Machine-learning estimates, not calculations

At the surrogate hybrid DFT (HSE06) level, the S–vacancy complex (S_O–V_O) in corundum (alumina) shows an E_bind ((S_O–V_O)⁺ from S_O⁰ + V_O⁺, energy released on pairing) of 0.64 eV.
At the ML-hybrid DFT (HSE06) level, the Cd–Ta complex (Cd_Hf–Ta_Hf) in ferroelectric orthorhombic hafnium oxide (remark: shallow levels aren't counted) shows a double acceptor level (−/2−) above Ev of 5.03 eV.
According to estimated hybrid DFT (HSE06), the B–F complex (B_C–F_C) in 4H-silicon carbide has an E_bind ((B_C–F_C)²⁺ from B_C⁻ + F_C³⁺, energy released on pairing) of 1.59 eV.
According to ML-hybrid DFT (HSE06), the C–vacancy complex (C_Zr–V_O) in monoclinic zirconia in P2₁/c has an E_bind (neutral pair from neutral constituents, energy released on pairing) of 1.8 eV.